Note: every value here is a machine-learned estimate of the named method's result; none was calculated or measured. Some random noise has been added.

With the ML-HSE06 functional, the pair binding energy for the 1NN complex of the Cu interstitial with O substituting for C in 3C-SiC (remark: all defects neutral) works out to about 1.1 eV.
Checked the ML-r2SCAN segregation energy (energy change on moving the dopant from inside the semiconductor to its most stable interface site) for Ga on a host lattice site at the interface that Si(001) forms with PtGe2 (remark: an idealized interface) and got about -0.58 eV.
Turning to the Cl_N substitutional defect and a single Sb atom replacing N side by side in BN (P63/mmc), the ML-HSE06 binding energy (energy released when two neutral defects form a neutral pair) amounts to 1.26 eV.
Going by ML-HSE06, the defect binding energy (pair and separate parts all uncharged, positive means bound) for the Mo_W substitutional defect next to a single Ni adatom in monolayer WSe2 should be 1.8 eV.
The interface segregation energy (lowest-energy interface site minus semiconductor bulk site) obtained with ML-r2SCAN for an interstitial H atom at the interface of Ge(110) with an overlayer of LaSi (remark: an idealized interface) is -1.60 eV.
This section concerns an interstitial Ta atom immediately neighbouring an extra Zr atom between lattice sites in Ge, whose binding energy (energy released when two neutral defects form a neutral pair) in ML-HSE06 is 1.4 eV.
The table lists the ML-HSE06 pair binding energy (energy of the isolated neutral defects minus that of the neutral pair) for an extra Ti atom between lattice sites and one Bi atom in place of a host Se atom side by side in bulk 2H-WSe2 as about 1.36 eV.
If you need the work of separation (relaxed, with the impurity staying on whichever surface gives the lower energy) for the In(101)/baddeleyite-type HfO2(-111) interface after the addition of C at a coverage of 1.23 ML (remark: not checked against measurements), ML-r2SCAN gives about 0.5 J/m2.
Turning to Ga(010)/Nb2O5(111) (B-type pentoxide structure) with 11.9 atoms/nm² of F between film and substrate (remark: this method failed a lab check: a work of adhesion's change between two substrates), the ML-r2SCAN+rVV10 relaxed work of separation (cost per unit area of detaching the film, with the impurity on the more favourable face) amounts to 1.0 J/m².
The table lists the ML-r2SCAN interface segregation energy (lowest-energy interface site minus semiconductor bulk site) for the Hf interstitial at the buried interface of V3Si-covered Ge(001) (remark: an idealized interface) as -3.4 eV.
The ML-HSE06 prediction for the pair binding energy of Hf substituting for Mg and an empty Mg lattice site side by side in MgO (Fm-3m) (remark: all defects neutral) is 6.0 eV.
In this work, the neutral-pair binding energy for the Hf interstitial and the Cr-on-Ge substitution in adjacent positions in the SiGe (F-43m) lattice at the ML-HSE06 level is 2.5 eV.
Estimated minimum segregation energy (interface minus semiconductor interior, at the most favourable site) for a single Cr interstitial at the Al/Si(110) interface (remark: an idealized interface) (ML-r2SCAN): -1.81 eV.
Applied to interstitial Ag and one Ti atom in an interstitial position in adjacent positions in the β-Si3N4 lattice, ML-HSE06 gives the pair dissociation energy (energy needed to split the neutral pair into isolated neutral defects) as 1.1 eV.
The short answer is that the ML-HSE06 pairing energy (isolated neutral defects minus neutral pair, positive if bound) for the nearest-neighbour configuration of one C atom in place of a host O atom and the Br_O substitutional defect in GeO2 (P3121) is about 3.7 eV.
The predicted defect binding energy (pair and separate parts all uncharged, positive means bound) for one Ta atom in an interstitial position in the first coordination shell of the Mn_i defect in zinc-blende GaSb, using ML-HSE06, is about 2.2 eV.
